ML-r2SCAN+rVV10 shifted to the HSE06 gap predicts that beta-hafnium nitride iodide has a double refraction at long wavelengths of 0.07.

ML-r2SCAN+rVV10 shifted to the HSE06 gap gives Ge16H17OP (P21) a double refraction at long wavelengths of 0.11.

ML-r2SCAN+rVV10 shifted to the HSE06 gap gives Ge4(CO3)Cl6·H2O (P21/m) a double refraction at long wavelengths of 0.08.

ML-r2SCAN+rVV10 shifted to the HSE06 gap gives H17NOSi15 (P21) a double refraction at long wavelengths of 0.10.

ML-r2SCAN shifted to the HSE06 gap predicts that CoCuO5V (P21/c) has a double refraction at long wavelengths of 0.16.

ML-r2SCAN+U+rVV10 shifted to the HSE06 gap gives RhBr2F (Immm) a double refraction at long wavelengths of 0.7.

ML-r2SCAN+rVV10 shifted to the HSE06 gap predicts that B4O5S (C2) has a double refraction at long wavelengths of 0.21.

ML-r2SCAN+U shifted to the HSE06 gap gives NiTaO3 (P21/m) a double refraction at long wavelengths of 0.5.

ML-r2SCAN+rVV10 shifted to the HSE06 gap predicts that F6H10N18 (P1) has a double refraction at long wavelengths of 0.4.

ML-r2SCAN+U shifted to the HSE06 gap gives AlCo7O24Tb8 (Cm) a double refraction at long wavelengths of 0.06.

ML-r2SCAN+rVV10 shifted to the HSE06 gap gives O2Rb2S2U (P4/ncc) a double refraction at long wavelengths of 0.3.

ML-r2SCAN shifted to the HSE06 gap predicts that RbUTaO6 (Imma) has a double refraction at long wavelengths of 0.019.

ML-r2SCAN shifted to the HSE06 gap gives Ba2CdI2O2 (P3m1) a double refraction at long wavelengths of 0.06.

ML-r2SCAN+U shifted to the HSE06 gap gives CoGaLa2O6 (P1) a double refraction at long wavelengths of 0.08.

ML-r2SCAN+U shifted to the HSE06 gap gives Ba2FeW2O7F3 (P4/nmm) a double refraction at long wavelengths of 0.12.

ML-r2SCAN+rVV10 shifted to the HSE06 gap predicts that Cl4Cs2F2Ru (I4/mmm) has a double refraction at long wavelengths of 0.09.

ML-r2SCAN shifted to the HSE06 gap predicts that Ba3MoN4 (Pmn21) has a double refraction at long wavelengths of 0.05.

ML-r2SCAN shifted to the HSE06 gap gives Na3B6O10Br (Pnma) a double refraction at long wavelengths of 0.04.

ML-r2SCAN shifted to the HSE06 gap with spin–orbit coupling predicts that SrPbSiS4 (P21/m) has a double refraction at long wavelengths of 0.07.

ML-r2SCAN+U shifted to the HSE06 gap gives FeO6PtTa (P-31c) a double refraction at long wavelengths of 0.11.

ML-r2SCAN shifted to the HSE06 gap gives KNpO5Sr2 (Immm) a double refraction at long wavelengths of 0.08.

ML-r2SCAN shifted to the HSE06 gap gives AlLiO6Ti2 (R3) a double refraction at long wavelengths of 0.13.

ML-r2SCAN+rVV10 shifted to the HSE06 gap gives C8H24F6N2Tc (R-3) a double refraction at long wavelengths of 0.006.

ML-r2SCAN+rVV10 shifted to the HSE06 gap predicts that Ac8Br4H16S4Sn (Cmcm) has a double refraction at long wavelengths of 0.026.